Properties predicted by machine learning.

ML-r2SCAN and r2SCAN+rVV10 run on SiS2F12 (R-3) finished: electronic permittivity = 2.1